Surrogate-model predictions

Crystal & Method & Remark & Work of interfacial separation [J/m2] \\
\hline
tetragonal Ag₂BaGeS₄(100)/tetragonal TlInSe₂(100) interface & surrogate r2SCAN+rVV10 & - & 0.7 \\
I4/mcm W5Si3(110) on Pnma BaBr2(101) & surrogate r2SCAN+rVV10 & this method failed a lab check: work of separation & 0.8 \\
tetragonal BaWO₄(101)/orthorhombic PdF₄(110) interface & surrogate r2SCAN+rVV10 & - & 0.7 \\
cubic SrZrO₃(110)/α-Nd₂S₃(101) interface & surrogate r2SCAN+rVV10 & - & 0.9 \\
hexagonal V₂AlC(0001)/tetragonal MnAl(201) interface & surrogate r2SCAN+rVV10 & - & 4.4 \\
P63/mmc Tb(10-11) on P-3m1 Li2CeP2(0001) & surrogate r2SCAN+rVV10 & this method failed a lab check: work of separation & 1.7 \\
monoclinic Nb₂O₅(100)/orthorhombic InGaN₂(010) [wurtzite (10-10)] interface & surrogate r2SCAN+rVV10 & - & 1.2 \\
Fd-3m Fe3O4(100) on P63/mmc YCuO2(11-20) & surrogate r2SCAN+rVV10 & this method failed a lab check: work of separation & 1.8 \\
orthorhombic Cu₃Ge(001)/cubic TiRu(111) interface & surrogate r2SCAN+rVV10 & - & 3.9 \\
CsCl-type YbIn(111)/γ-AgI(111)B interface & surrogate r2SCAN+rVV10 & this method failed a lab check: work of separation & 1.1 \\
Pnnm CaBr2(010) on I4/m Ba2CaWO6(110) & surrogate r2SCAN+rVV10 & - & 0.5 \\
rhombohedral Y₂C(0001)/rutile RuO₂(100) interface & surrogate r2SCAN+rVV10 & - & 5.1 \\
tetragonal MnIr(101)/cubic Ge(100) interface & surrogate r2SCAN+rVV10 & this method failed a lab check: work of separation & 2.7 \\
tetragonal Nb₃B₂(100)/zinc-blende ZnTe(110) interface & surrogate r2SCAN+rVV10 & this method failed a lab check: work of separation & 1.8 \\
tetragonal PbF₄(001)/tetragonal Sr₂TiO₄(001) interface & surrogate r2SCAN+rVV10 & - & 0.9 \\
Pm-3n V3Si(100) on Pm-3m VIr3(111) & surrogate r2SCAN+rVV10 & - & 5.3 \\
fcc Ag(100)/CrB-type NiB(110) interface & surrogate r2SCAN+rVV10 & - & 2.5 \\
cubic Nb₃Pt(110)/cubic LiCl(100) interface & surrogate r2SCAN+rVV10 & this method failed a lab check: work of separation & 0.8 \\
ε-ZnO₂H₂(001)/cubic MgTe₂(100) interface & surrogate r2SCAN+rVV10 & - & 1.2 \\
hcp Os(101̄1)/antifluorite K₂Te(111) interface & surrogate r2SCAN+rVV10 & this method failed a lab check: work of separation & 1 \\
hexagonal Nb₅N₆(101̄2)/D022 NbGa₃(101) interface & surrogate r2SCAN+rVV10 & - & 2.6 \\
bcc Cs(100)/orthorhombic Cr₃C₂(001) interface & surrogate r2SCAN+rVV10 & - & 0.7 \\
trigonal CaI₂(0001)/cubic BeS(111)B interface & surrogate r2SCAN+rVV10 & - & 0.2 \\
P4/mmm TiAl(001) on P4mm BaTiO3(100) & surrogate r2SCAN+rVV10 & this method failed a lab check: work of separation & 4.1 \\